Estimates, from a fitted model

Each compound, then its ML-estimated bulk modulus [GPa]
As1 C1 Cs1 S1 12.8
Ba2Ni(HO2)4 53
Fe12 Hf1 152
Si50 Ti35 Zr15 146
Cr0.9Fe0.1 184
Mg0.4Mn0.6Cr2O4 198
ONi0.98Mg0.02 191
Mg1 Te9 24.6
Cl1 Nd6 O12 131
orthorhombic Mg1 Nb2 Se6 (Pbcn, orthorhombic) 58
Ba1 Cu1 F1 Sb1 54
Eu1 Ni2 Pd1 112
tetragonal Ba1 Nd2 S4 (I4/m, tetragonal) 62
Be22 Cr1 134
Ti0.9Hf0.1C0.91 239
H4 O24 Sb6 Sr7 100
Ag1 Al1 Ga4 Se8 Te4 32.2
In7 Yb9 Zr5 59
CuCl0.96Br0.04 40.1
Fe4 Gd1 Si12 151
Ba3 Be3 Ge6 P8 53
Fe2.925Ca0.081Mg0.0656Mn0.0035Al1.9Si3O12 178
Gd2 In8 La1 59
cubic F6 Sr1 Zr1 (Fm-3m, cubic) 35.7